Values estimated by a neural network for possibly hypothetical materials (not simulated directly)

[ML-DFT-r2SCAN] Ga2CS (P-4m2): magnitude of the hydrostatic piezoelectric coefficient dh = 0.03 pC/N
[ML-r2SCAN+rVV10 and r2SCAN] Te2GeO7 (Pmn21): magnitude of the hydrostatic piezoelectric coefficient dh = 4.84 pC/N
[ML-DFT-r2SCAN] neodymium gallium sulfide (Nd3GaS6) (Cmc21): magnitude of the hydrostatic piezoelectric coefficient dh = 0.78 pC/N
[ML-r2SCAN+U and HSE06] Ti2CrAs4Rh3W2O18 (P1): magnitude of the hydrostatic piezoelectric coefficient dh = 7.20 pC/N
[ML-DFT-r2SCAN] Sr16Ti3N6O18 (Pna21): magnitude of the hydrostatic piezoelectric coefficient dh = 1.73 pC/N
[ML-r2SCAN+rVV10 and r2SCAN] WMo3Se2S6 (P4mm): magnitude of the hydrostatic piezoelectric coefficient dh = 0.09 pC/N
[ML-DFT-r2SCAN] Ca4DyO(BO3)3 (Cm): magnitude of the hydrostatic piezoelectric coefficient dh = 2.76 pC/N
[ML-r2SCAN+rVV10 and r2SCAN] CoMoS4 (P-6m2): magnitude of the hydrostatic piezoelectric coefficient dh = 0.17 pC/N
[ML-r2SCAN+rVV10 and r2SCAN] ZnGaSbTe (R3m): magnitude of the hydrostatic piezoelectric coefficient dh = 0.46 pC/N
[ML-DFT-r2SCAN] Ba3SrSb2F2 (Cm): magnitude of the hydrostatic piezoelectric coefficient dh = 3.63 pC/N
[ML-r2SCAN+rVV10 and r2SCAN] gallium sesquitelluride (Imm2): magnitude of the hydrostatic piezoelectric coefficient dh = 2.78 pC/N
[ML-DFT-r2SCAN] scandium silver sulfide (ScAgS2) (P3m1): magnitude of the hydrostatic piezoelectric coefficient dh = 0.77 pC/N
[ML-r2SCAN and HSE06] Sm2Ti2O7 (P41212): magnitude of the hydrostatic piezoelectric coefficient dh = 0.04 pC/N
[ML-DFT-r2SCAN] zinc bichromate (P21): magnitude of the hydrostatic piezoelectric coefficient dh = 12.56 pC/N
[ML-r2SCAN+rVV10 and r2SCAN] Cs2Se3 (Cmc21): magnitude of the hydrostatic piezoelectric coefficient dh = 6.04 pC/N
[ML-r2SCAN+rVV10 and r2SCAN] Au3NbTe2Se2 (Cmm2): magnitude of the hydrostatic piezoelectric coefficient dh = 1.41 pC/N
[ML-DFT-r2SCAN] Ba4Sr2Al6Se3S9 (C2): magnitude of the hydrostatic piezoelectric coefficient dh = 0.90 pC/N
[ML-r2SCAN+rVV10 and r2SCAN] Mg3SnSe4 (Pmn21): magnitude of the hydrostatic piezoelectric coefficient dh = 1.90 pC/N
[ML-DFT-r2SCAN] LaAl3CuMo2P3O20 (Cm): magnitude of the hydrostatic piezoelectric coefficient dh = 1.63 pC/N
[ML-r2SCAN+U and HSE06] hafnium manganese oxide (HfMn3O8) (P1): magnitude of the hydrostatic piezoelectric coefficient dh = 2.57 pC/N
[ML-r2SCAN and HSE06] Lu4MnOS6 (P63mc): magnitude of the hydrostatic piezoelectric coefficient dh = 2.00 pC/N
[ML-DFT-r2SCAN] ScTb(AsO4)2 (I-4m2): magnitude of the hydrostatic piezoelectric coefficient dh = 0.01 pC/N
[ML-r2SCAN+U+rVV10 and HSE06] V3AsO4F12 (I-42m): magnitude of the hydrostatic piezoelectric coefficient dh = 0.54 pC/N
[ML-DFT-r2SCAN] Zn5O4S (R3m): magnitude of the hydrostatic piezoelectric coefficient dh = 0.34 pC/N